# Neural-network predictions for possibly hypothetical materials

1. AlAs0.5P0.5/Ge on Al0.0625Ga0.9375P(001): ML-HSE06+SOC (remark: this method failed a lab check) VBO (AlAs0.5P0.5 − Ge) -1.6 eV
2. In0.25Al0.125Ga0.625N/AlN on ZnO(10−10): ML-HSE06+SOC (remark: this method failed a lab check) VBO (In0.25Al0.125Ga0.625N − AlN) 0.6 eV
3. Al0.125Ga0.875As0.375P0.625/Al0.6875Ga0.3125As0.375P0.625 heterojunction on a (001) In0.0625Al0.9375P substrate: ML-HSE06+SOC (remark: this method failed a lab check) VBO (Al0.125Ga0.875As0.375P0.625 − Al0.6875Ga0.3125As0.375P0.625) 0.3 eV
4. InAs0.3125P0.6875/InAs0.0625P0.9375 heterojunction on a (001) InP substrate: ML-HSE06+SOC (remark: this method failed a lab check) VBO (InAs0.3125P0.6875 − InAs0.0625P0.9375) 0.2 eV
5. In0.75Al0.25P0.9375Sb0.0625/GaAs heterojunction on a (110) InP substrate: ML-HSE06+SOC (remark: this method failed a lab check) VBO (In0.75Al0.25P0.9375Sb0.0625 − GaAs) -0.5 eV
6. In0.3125Ga0.6875As0.1875Sb0.8125/In0.875Al0.0625Ga0.0625As on InP(001): ML-HSE06+SOC (remark: this method failed a lab check) VBO (In0.3125Ga0.6875As0.1875Sb0.8125 − In0.875Al0.0625Ga0.0625As) 0.8 eV
7. GaAs0.25P0.75/ZnSe0.375Te0.625 on Al0.125Ga0.875P(001): ML-HSE06+SOC (remark: this method failed a lab check) VBO (GaAs0.25P0.75 − ZnSe0.375Te0.625) -0.5 eV
8. AlAs0.875P0.125/Al0.5Ga0.5As heterojunction on a (001) GaAs substrate: ML-HSE06+SOC (remark: this method failed a lab check) VBO (AlAs0.875P0.125 − Al0.5Ga0.5As) -0.3 eV